At the ML-r2SCAN with HSE06's shift level, amorphous Ge30Te53Si17 (remark: a learned potential made the glass; this method failed a lab check) shows a predicted E_Tauc of 0.65 eV.
At the ML-r2SCAN with HSE06's shift level, amorphous niobium-boron-selenium (4 at.% Nb, 35 at.% B and 61 at.% Se) (remark: a learned potential made the glass; this method failed a lab check) shows a predicted E_Tauc of 2.09 eV.
At the ML-r2SCAN with HSE06's shift level, amorphous zirconium-arsenic-tellurium-selenium (16 at.% Zr, 27 at.% As, 51 at.% Te and 6 at.% Se) (remark: a learned potential made the glass; this method failed a lab check) shows a predicted E_Tauc of 0.90 eV.
According to ML-r2SCAN with HSE06's shift, amorphous tin-antimony-tellurium (11 at.% Sn, 8 at.% Sb and 81 at.% Te) (remark: a learned potential made the glass; this method failed a lab check) has a predicted E_Tauc of 0.33 eV.
According to ML-r2SCAN with HSE06's shift, amorphous indium-arsenic-selenium (13 at.% In, 36 at.% As and 51 at.% Se) (remark: a learned potential made the glass; this method failed a lab check) has a predicted E_Tauc of 1.35 eV.
According to ML-r2SCAN with HSE06's shift, amorphous germanium-selenium-sulfur (33 at.% Ge, 21 at.% Se and 46 at.% S) (remark: a learned potential made the glass; this method failed a lab check) has a predicted E_Tauc of 1.99 eV.
At the ML-r2SCAN with HSE06's shift level, amorphous strontium-arsenic-antimony (35 at.% Sr, 19 at.% As and 46 at.% Sb) (remark: a learned potential made the glass; this method failed a lab check) shows a predicted E_Tauc of 1.10 eV.
According to ML-r2SCAN with HSE06's shift, amorphous Si67Al33 oxynitride with 32% N (remark: a learned potential made the glass; this method failed a lab check) has a predicted E_Tauc of 5.51 eV.
According to ML-r2SCAN with HSE06's shift, amorphous P-Hf-Zr-O (cation ratio P:Hf:Zr = 63:28:9) (remark: a learned potential made the glass; this method failed a lab check) has a predicted E_Tauc of 6.12 eV.
According to ML-r2SCAN with HSE06's shift, amorphous Zr-Hf-Ta-O (cation ratio Zr:Hf:Ta = 43:42:15) (remark: a learned potential made the glass; this method failed a lab check) has a predicted E_Tauc of 4.98 eV.
According to ML-r2SCAN with HSE06's shift, amorphous titanium-tellurium-sulfur (29 at.% Ti, 47 at.% Te and 24 at.% S) (remark: a learned potential made the glass; this method failed a lab check) has a predicted E_Tauc of 1.14 eV.
According to ML-r2SCAN with HSE06's shift, amorphous Te-Ta-Nb-Ti-O (cation ratio Te:Ta:Nb:Ti = 29:28:29:14) (remark: a learned potential made the glass; this method failed a lab check) has a predicted E_Tauc of 3.93 eV.
According to ML-r2SCAN with HSE06's shift, amorphous Si-K-B-O (cation ratio Si:K:B = 52:29:19) (remark: a learned potential made the glass; this method failed a lab check) has a predicted E_Tauc of 6.42 eV.
At the ML-r2SCAN with HSE06's shift level, amorphous arsenic-tellurium-selenium (53 at.% As, 30 at.% Te and 17 at.% Se) (remark: a learned potential made the glass; this method failed a lab check) shows a predicted E_Tauc of 0.86 eV.
At the ML-r2SCAN with HSE06's shift level, amorphous Bi-Pb-Te-Ba-O (cation ratio Bi:Pb:Te:Ba = 36:33:20:11) (remark: a learned potential made the glass; this method failed a lab check) shows a predicted E_Tauc of 3.06 eV.
At the ML-r2SCAN with HSE06's shift level, amorphous zinc-germanium-selenium (14 at.% Zn, 29 at.% Ge and 57 at.% Se) (remark: a learned potential made the glass; this method failed a lab check) shows a predicted E_Tauc of 1.44 eV.
At the ML-r2SCAN with HSE06's shift level, amorphous Si-Al-Zn-Ti-O (cation ratio Si:Al:Zn:Ti = 68:16:8:8) (remark: a learned potential made the glass; this method failed a lab check) shows a predicted E_Tauc of 4.68 eV.
At the ML-r2SCAN with HSE06's shift level, amorphous Zr-Hf-La-O (cation ratio Zr:Hf:La = 52:27:21) (remark: a learned potential made the glass; this method failed a lab check) shows a predicted E_Tauc of 5.24 eV.
At the ML-r2SCAN with HSE06's shift level, amorphous Hf-Nb-Al-O (cation ratio Hf:Nb:Al = 55:37:8) (remark: a learned potential made the glass; this method failed a lab check) shows a predicted E_Tauc of 4.35 eV.
According to ML-r2SCAN with HSE06's shift, amorphous Si₂₇.₈Hf₆.₈Y₅.₆O₂₃.₉N₃₅.₉ (remark: a learned potential made the glass; this method failed a lab check) has a predicted E_Tauc of 4.02 eV.
According to ML-r2SCAN with HSE06's shift, amorphous Ge59Sb9S32 (remark: a learned potential made the glass; this method failed a lab check) has a predicted E_Tauc of 0.48 eV.
At the ML-r2SCAN with HSE06's shift level, amorphous germanium-antimony-tellurium-sulfur (7 at.% Ge, 20 at.% Sb, 63 at.% Te and 10 at.% S) (remark: a learned potential made the glass; this method failed a lab check) shows a predicted E_Tauc of 0.62 eV.
At the ML-r2SCAN with HSE06's shift level, amorphous Hf₃₃.₇Y₅O₃₃.₇N₂₇.₆ (remark: a learned potential made the glass; this method failed a lab check) shows a predicted E_Tauc of 3.31 eV.
At the ML-r2SCAN with HSE06's shift level, amorphous Nb-Si-La-O (cation ratio Nb:Si:La = 37:35:28) (remark: a learned potential made the glass; this method failed a lab check) shows a predicted E_Tauc of 4.63 eV.
At the ML-r2SCAN with HSE06's shift level, amorphous indium-tellurium-selenium (5 at.% In, 46 at.% Te and 49 at.% Se) (remark: a learned potential made the glass; this method failed a lab check) shows a predicted E_Tauc of 0.71 eV.
At the ML-r2SCAN with HSE06's shift level, amorphous Si-Al-W-Ti-O (cation ratio Si:Al:W:Ti = 39:38:21:2) (remark: a learned potential made the glass; this method failed a lab check) shows a predicted E_Tauc of 4.51 eV.
According to ML-r2SCAN with HSE06's shift, amorphous Pb/Zr-doped TiO₂ (11 cation % Pb and 6 cation % Zr) (remark: a learned potential made the glass; this method failed a lab check) has a predicted E_Tauc of 3.84 eV.
At the ML-r2SCAN with HSE06's shift level, amorphous indium-silicon-sulfur (19 at.% In, 31 at.% Si and 50 at.% S) (remark: a learned potential made the glass; this method failed a lab check) shows a predicted E_Tauc of 1.74 eV.
At the ML-r2SCAN with HSE06's shift level, amorphous Hf88Ge12 oxide (remark: a learned potential made the glass; this method failed a lab check) shows a predicted E_Tauc of 5.36 eV.
At the ML-r2SCAN with HSE06's shift level, amorphous Al-Hf-La-O (cation ratio Al:Hf:La = 51:29:20) (remark: a learned potential made the glass; this method failed a lab check) shows a predicted E_Tauc of 5.87 eV.
According to ML-r2SCAN with HSE06's shift, amorphous Ba49Zr43Al8 oxynitride with 55% N (remark: a learned potential made the glass; this method failed a lab check) has a predicted E_Tauc of 2.82 eV.
At the ML-r2SCAN with HSE06's shift level, amorphous Nb/Bi-doped Ta₂O₅ (8 cation % Nb and 5 cation % Bi) (remark: a learned potential made the glass; this method failed a lab check) shows a predicted E_Tauc of 4.49 eV.